Machine-learning estimates, not calculations

## zinc-blende GaSb, vacancy-mediated tantalum diffusion on the gallium sublattice, doubly positive
ML-predicted HSE06 hybrid DFT results
migration barrier: 1.98 eV

## zircon-type HfSiO4, diffusion of interstitial gold, net charge 0
ML-predicted r2SCAN meta-GGA results
migration barrier: 0.25 eV

## garnet Y3Al5O12, diffusion of interstitial tellurium, doubly positive
estimated HSE06 hybrid DFT results
migration barrier: 1.21 eV

## 3C-SiC, vacancy-mediated nitrogen diffusion on the silicon sublattice, singly negative
ML-predicted r2SCAN meta-GGA results
migration barrier: 5.83 eV

## θ-Al2O3, diffusion of interstitial ruthenium, net charge 0
ML-r2SCAN meta-GGA results
migration barrier: 0.65 eV

## Si2N2O in Cmc21, I migration by the interstitial mechanism, orthorhombic, charge +3
ML-HSE06 hybrid DFT results
migration barrier: 1.34 eV

## zinc-blende ZnTe, diffusion of interstitial tantalum, triply positive
estimated r2SCAN meta-GGA results
migration barrier: 1.55 eV

## zinc-blende ZnSe, diffusion of interstitial manganese, triply positive
estimated r2SCAN meta-GGA results
migration barrier: 0.86 eV

## bixbyite Y2O3, vacancy-mediated barium diffusion on the yttrium sublattice, net charge -4
ML-r2SCAN meta-GGA results
migration barrier: 2.73 eV

## BeO in P63mc, P migration by the interstitial mechanism, wurtzite, charge -1
ML-predicted r2SCAN meta-GGA results
migration barrier: 1.52 eV

## β-Si3N4, diffusion of interstitial titanium, net charge 0
ML-predicted HSE06 hybrid DFT results
migration barrier: 0.5 eV

## polar orthorhombic HfO2, vacancy-mediated nitrogen diffusion on the oxygen sublattice, net charge 0
ML-estimated r2SCAN meta-GGA results
migration barrier: 2 eV

## zircon-type ZrSiO4, diffusion of interstitial carbon, doubly positive
surrogate r2SCAN meta-GGA results
migration barrier: 1.52 eV

## zinc-blende AlAs, diffusion of interstitial tantalum, singly negative
ML-estimated r2SCAN meta-GGA results
migration barrier: 1.91 eV

## rhombohedral YOF, diffusion of interstitial calcium, doubly positive
surrogate r2SCAN meta-GGA results
migration barrier: 1.92 eV

## rhombohedral LaAlO3, diffusion of interstitial molybdenum, triply positive
estimated r2SCAN meta-GGA results
migration barrier: 2.06 eV

## monoclinic ZrO2, diffusion of interstitial molybdenum, triply positive
surrogate r2SCAN meta-GGA results
migration barrier: 2.42 eV

## zinc-blende ZnS, diffusion of interstitial platinum, net charge 0
estimated r2SCAN meta-GGA results
migration barrier: 0.83 eV

## orthorhombic YF3, diffusion of interstitial niobium, net charge +5
ML-predicted r2SCAN meta-GGA results
migration barrier: 2.51 eV

## α-quartz SiO2, diffusion of interstitial fluorine, singly positive
ML-r2SCAN meta-GGA results
migration barrier: 1.14 eV

## fluorite-type CaF2, vacancy-mediated sulfur diffusion on the fluorine sublattice, doubly negative
estimated HSE06 hybrid DFT results
migration barrier: 2.92 eV

## bixbyite Sc2O3, diffusion of interstitial lanthanum, triply positive
ML-r2SCAN meta-GGA results
migration barrier: 2.22 eV

## rock-salt TiC, vacancy-mediated rhenium diffusion on the titanium sublattice
ML-predicted r2SCAN meta-GGA results
migration barrier: 5.29 eV

## wurtzite AlN, diffusion of interstitial chromium, singly positive
estimated HSE06 hybrid DFT results
migration barrier: 2.04 eV